ML-r²SCAN predicts that orthorhombic KMo3Si2O9 (Ama2) has a CBM effective mass of 6.3 m₀.
ML-r2SCAN+U gives monoclinic BaCoSbO5 (C2/c) a CBM effective mass of 15.0 m₀.
ML-r2SCAN+rVV10 predicts that CsPbTaS4 (P21/m) has a CBM effective mass of 1.47 m₀.
ML-r2SCAN+rVV10 gives Cs18GaIr3Cl12O (R-3c) a CBM effective mass of 2.63 m₀.
ML-r2SCAN+rVV10 predicts that orthorhombic C8K6O5Cd (Pca2_1) has a CBM effective mass of 1.78 m₀.
ML-r2SCAN+rVV10 predicts that monoclinic Ca2HfS4 (P2_1/m) has a CBM effective mass of 0.73 m₀.
ML-r²SCAN gives Ra4Nd2Cu2O9 (R3) a CBM effective mass of 8.5 m₀.
ML-r2SCAN+rVV10 gives NiBi2H12C13O6 (I4mm) a CBM effective mass of 1.90 m₀.
ML-r²SCAN predicts that Ba2HgO2Cl2 (C2/m) has a CBM effective mass of 0.64 m₀.
ML-r2SCAN+U+rVV10 gives monoclinic Li6H18N2O10Te2Ge2 (P2_1/c) a CBM effective mass of 1.37 m₀.
ML-HSE06 with spin-orbit coupling where it matters, over all directions gives monoclinic SrGaAlSiO6 (P2_1/c) (carriers: electrons) a CBM effective mass of 0.44 m₀.
ML-r2SCAN+U gives BaCa2Fe2O6 (I4/mmm) a CBM effective mass of 1.85 m₀.
ML-r2SCAN+U gives monoclinic ordered RbW0.5Mo0.5O3 (P2_1/c) a CBM effective mass of 0.92 m₀.
ML-r2SCAN+rVV10 gives rhombohedral Rb15Ga(BF4)Br9Cl6 (R3m) a CBM effective mass of 1.39 m₀.
ML-r2SCAN+U+rVV10 predicts that tetragonal Fr3Sn2Br7 (I4/mmm) has a CBM effective mass of 0.239 m₀.
ML-r2SCAN+U+rVV10 gives triclinic RbK6Mo3O13 (P-1) a CBM effective mass of 26.5 m₀.